Approximate values: calculated results with some random noise added.

Entry for the Zn–vacancy pair moving on the Be sublattice in wurtzite beryllia (q = -2): approximate HSE06 E_mig within the (0 0 1) plane = 1.86 eV.
Checked the approximate r2SCAN energy barrier for three-dimensional migration for the Ti–vacancy pair moving on the Ni sublattice in fcc nickel and got 0.87 eV.
The entry for the F–vacancy pair moving on the O sublattice in tetragonal stannous oxide (q = +1) records the approximate HSE06 E_mig within the (0 0 1) plane as about 1.45 eV.
Note that the approximate r2SCAN energy barrier for three-dimensional migration for Sb diffusing interstitially in bixbyite yttrium(III) oxide (q = +5) (remark: r2SCAN's barrier changed by -0.42 eV from the smaller supercell to the larger, so it may not be converged in the cell's size; In r2SCAN a form with the displaced host atom further from the guest, or the host further rearranged, lies up to 0.3 eV below the lowest compact form) is about 1.9 eV.
If you need the energy barrier for migration along [0 0 1] for the In–vacancy pair moving on the Hf sublattice in monoclinic hafnium dioxide (q = -5) (remark: The guest and the vacancy have formal charges of one sign, so they may repel, and be kept together only by the definition), approximate r2SCAN gives 2.29 eV.
Question: For Si diffusing interstitially in zinc blende ZnTe (q = 0), what is the energy barrier for three-dimensional migration in approximate HSE06? Answer: about 0.77 eV.
For a system consisting of Cl diffusing interstitially in bixbyite yttrium(III) oxide (q = -1), the approximate r2SCAN energy barrier for three-dimensional migration is 2.22 eV.
For the energy barrier for three-dimensional migration of Hf diffusing interstitially in diamond-cubic carbon (q = +1, unpaired electrons: 1) (remark: In r2SCAN a form with the displaced host atom further from the guest, or the host further rearranged, lies up to 1.2 eV below the lowest compact form), approximate HSE06 yields 2.3 eV.
At the approximate r2SCAN level, the energy barrier for migration along [1 0 0] for Cu migration by the interstitial mechanism in HfZrO4 (Pc, ordered ferroelectric, charge +1) is 1.37 eV.
With approximate HSE06, the energy barrier for three-dimensional migration for Cu diffusing interstitially in fluorite-type calcium difluoride (q = +2, unpaired electrons: 1) is about 2.10 eV.
